compound; space group; case; theory; remark; result
a-Al22In14Te42Se22 (at.%); -; -; ML-r2SCAN with HSE06's shift; "a learned potential made the glass; this method failed a lab check"; predicted optical band gap E_g from the Tauc plot 1.28 eV
bilayer MnCl2; -; -; ML-r2SCAN+rVV10; this method failed a lab check; interfacial work of separation 0.188 J m⁻²
SrCdGa4O8; Imm2; -; ML-PBEsol; -; shear modulus G 33.1 GPa
Al8ZnSb3P7; Pbcn; -; ML-r2SCAN; -; electronic contribution to the dielectric constant from r2SCAN 9.8
TiCu/6H-SiC(000-1) Schottky junction; -; -; ML-r2SCAN with HSE06 band edges; this method failed a lab check; E_c − E_F at the interface 0.80 eV
VRh/CdS(000-1) Schottky junction; -; -; ML-r2SCAN with HSE06 band edges; this method failed a lab check; E_c − E_F at the interface 0.39 eV
beta-NaAlO2; -; -; ML-r2SCAN+rVV10; -; valence-band hole effective mass 4.6 m₀
Y3CuNi8; Pmmn; -; ML-r2SCAN; -; unscreened plasma frequency 2.62 eV
Eu2Zr3AlH6Rh4; P-4m2; -; ML-r2SCAN; -; shear modulus G 42.4 GPa
Bi2SbTe5; R-3m; -; ML-r2SCAN+rVV10; -; formation energy -0.15 eV per atom
a-Ga25Ge25Te31Se19 (at.%); -; -; ML-r2SCAN+rVV10; a learned potential made the glass; elastic modulus 34.9 GPa
amorphous Al0.9Ti0.1O1.55 on GaAs; -; -; ML-r2SCAN with hybrid band edges; "a learned potential made the glass; this method failed a lab check"; conduction band offset (insulator relative to the semiconductor) 1.86 eV
a-Ga2O3–In2O3–Al2O3 (54 mol% Ga2O3, 27 mol% In2O3, 19 mol% Al2O3); -; -; ML-r2SCAN+rVV10; a learned potential made the glass; mass density (ρ) 5.36 g cm⁻³
Zn2TiO4(101) slab; Imma; from the bulk band edges; ML-r2SCAN; -; ionization potential (IP) 4.78 eV
ScNb2Al5AgMo; P4/nmm; -; ML-r2SCAN; -; formation energy -0.35 eV per atom
Cs2Co3F8; C2/m; -; ML-r2SCAN+U; -; formation energy -2.55 eV per atom